Estimates, from a fitted model

For each compound: ML-estimated band gap [eV]; ML-estimated formation enthalpy [eV/atom]
As4Ag2O9.35Sn1.65: 2.79 -1.27
Sr2Ba(BO3)2: 5.83 -3.14
Zn0.3Mg0.7C4N6: 5.01 0.11
Sr2NiWS6: 0.97 -1.29
In2O2.82S0.18 [R-3c]: 3.09 -1.87
Li0.66Zn0.2Ge1.8Ga0.34N3: 3.52 -0.49
Sr7.907Ba0.1Ge2.043Bi7.949Se24: 0.71 -1.06
Al0.9979Zn0.0021N: 6.14 -1.64
As0.67P0.33 [Cmce]: 0.14 -0.01
GeMn0.09N2Zn0.91 [Pna2_1]: 2.82 -0.39
CaSr1.2Zn0.8N2: 1.71 -0.75
LaMn0.44O3Rh0.56: 0.80 -2.69
Rb4Ge0.94Zn0.06P4S12: 2.73 -0.84
Li2CoMn3S8: 0.80 -0.87
GaSe0.6Te0.4: 1.77 -0.72
Cu2GeSSe2: 1.15 -0.32
MnSi1.7Ge0.3N2O2: 4.24 -1.85
FeGaS3: 1.43 -0.76
AgBiSe0.8Te1.2: 0.14 -0.24
Bi5I0.94O7N0.06: 2.68 -1.20
Cr0.02Fe0.98Te2: 0.35 -0.19
Mg0.7Ni0.3O: 4.38 -2.54
Rb2HgSe2: 2.63 -0.97
Pb6Br2O5: 2.63 -1.17
Zn0.94Mn0.06S: 3.54 -1.04
Rb10SnC6S2N2: 2.52 -0.40
BaCuSbTe3: 0.83 -0.74
Cd0.5Zn0.5HgO2: 2.15 -0.95
MnSc3LiS6: 2.17 -1.90
CuMn0.1In0.9Te2: 1.04 -0.33
Sr2CoGe2S6O: 2.57 -1.34
CdTe0.81Se0.19 [P6_3mc]: 1.44 -0.55